Values estimated by a neural network for known or invented materials (not first-principles results)

Si2Zn2B (P4/mbm, No. 127) was studied in ML-DFT-r2SCAN, where its net magnetization equals 0.00 μB per atom.
Rh6HgPd5 (Cmmm) was studied in ML-DFT-r2SCAN, where its net magnetization equals 0.46 μB per atom.
Ag8Cd15Ga8SnS32 (P1, No. 1) was studied in ML-r2SCANh, where its net magnetization equals 0.00 μB per atom.
Within ML-DFT-r2SCAN, Hf2V9Tc (C2/m, No. 12) is found to have a net magnetization of 0.00 μB per atom.
Within ML-r2SCAN+U, La8Cr7RuO24 (Cmm2) is found to have a net magnetization of 0.00 μB per atom.
Within ML-DFT-r2SCAN, Sc4NiZn (P4/mmm, No. 123) is found to have a net magnetization of 0.06 μB per atom.
Within ML-DFT-r2SCAN, GdMnNiAs2 (I-4m2, No. 119) is found to have a net magnetization of 1.55 μB per atom.
Fe5Mn4Mg (P4/mmm, No. 123) was studied in ML-DFT-r2SCAN, where its net magnetization equals 0.00 μB per atom.